# Values estimated by a neural network for known or invented materials (not first-principles results)

[ML-hybrid DFT (HSE06)] Ag₂In₂S₆Si (Cc, monoclinic): electronic polarisability = 37 Å³ per formula unit
[ML-hybrid DFT (HSE06)] AuGa₃Li₂Se₆ (I4̄2m, tetragonal): electronic polarisability = 42 Å³ per formula unit
[ML-hybrid DFT (HSE06)] Er2Ti2O7 (Fd-3m): electronic polarisability = 17 Å³ per formula unit
[ML-r2SCAN+U and HSE06] CsF₇Fe₄O₇Te₂ (P3̄m1, trigonal): electronic polarisability = 33 Å³ per formula unit
[ML-r2SCAN and r2SCAN+rVV10] C₆H₂N₆O₂ (P2₁/c, monoclinic): electronic polarisability = 9 Å³ per formula unit
[ML-PBEsol+U] CuHfO3 (R-3): electronic polarisability = 8 Å³ per formula unit
[ML-r2SCAN+rVV10 and HSE06] F₂RuS (Immm, orthorhombic): electronic polarisability = 9 Å³ per formula unit
[ML-hybrid DFT (HSE06)] Pb2HgO2(SO4) (P-1): electronic polarisability = 18 Å³ per formula unit
[ML-r2SCAN and r2SCAN+rVV10] GeInPSi (R3m, rhombohedral): electronic polarisability = 17 Å³ per formula unit
[ML-hybrid DFT (HSE06)] AlCr₅Se₈ (F4̄3m, cubic): electronic polarisability = 55 Å³ per formula unit
[ML-hybrid DFT (HSE06)] ClGa₂O₄Pr (P4/mmm, tetragonal): electronic polarisability = 13 Å³ per formula unit
[ML-PBEsol+U] Na2MgMoO6 (P-1): electronic polarisability = 14 Å³ per formula unit
[ML-DFT (r2SCAN)] CeCu₂Li₂S₆Tl₄ (C2/m, monoclinic): electronic polarisability = 53 Å³ per formula unit
[ML-hybrid DFT (HSE06)] strontium nitrate (Pmn2₁, orthorhombic): electronic polarisability = 9 Å³ per formula unit
[ML-DFT (r2SCAN)] Ca₄OP₂ (I4̄2d, tetragonal): electronic polarisability = 24 Å³ per formula unit
[ML-hybrid DFT (HSE06)] Ba₂NpPd₂PuS₃Se₃ (Cm, monoclinic): electronic polarisability = 45 Å³ per formula unit
[ML-hybrid DFT (HSE06)] CrGeO₄Ti (Imma, orthorhombic): electronic polarisability = 12 Å³ per formula unit
[ML-hybrid DFT (HSE06)] Cd₃Te₄Zn (P4̄3m, cubic): electronic polarisability = 43 Å³ per formula unit
[ML-r2SCAN and HSE06] Bi₂ClHoO₄ (P4/mmm, tetragonal): electronic polarisability = 18 Å³ per formula unit
[ML-hybrid DFT (HSE06)] potassium metasilicate (P2₁/c, monoclinic): electronic polarisability = 7 Å³ per formula unit
[ML-hybrid DFT (HSE06)] C₂La₂O₇ (Fd3̄m, cubic): electronic polarisability = 15 Å³ per formula unit
[ML-hybrid DFT (HSE06)] thulium vanadate (I4₁/amd, tetragonal): electronic polarisability = 9 Å³ per formula unit
[ML-r2SCAN and HSE06] Bi₂FeO₄ (Pnma, orthorhombic): electronic polarisability = 16 Å³ per formula unit
[ML-DFT (r2SCAN)] AlGaGeO₅ (P2₁/c, monoclinic): electronic polarisability = 9 Å³ per formula unit
[ML-hybrid DFT (HSE06)] IrO₅S (C2/c, monoclinic): electronic polarisability = 14 Å³ per formula unit
[ML-DFT (r2SCAN)] H₂MgO₆SeZn (R3m, rhombohedral): electronic polarisability = 10 Å³ per formula unit
[ML-r2SCAN and r2SCAN+rVV10] Cs₂InP₂Rb (Ibam, orthorhombic): electronic polarisability = 32 Å³ per formula unit
[ML-DFT (r2SCAN)] Bi₂Pt₂ScV (Pmn2₁, orthorhombic): electronic polarisability = 29 Å³ per formula unit
[ML-DFT (r2SCAN)] BaP₄Si₂Sr (I4̄, tetragonal): electronic polarisability = 33 Å³ per formula unit
[ML-DFT (r2SCAN)] Mn2P7Br (P213): electronic polarisability = 34 Å³ per formula unit
[ML-DFT (r2SCAN)] Bi₂CaO₄ (Pnma, orthorhombic): electronic polarisability = 16 Å³ per formula unit
[ML-hybrid DFT (HSE06)] CsSe₂Y (R3̄m, rhombohedral): electronic polarisability = 17 Å³ per formula unit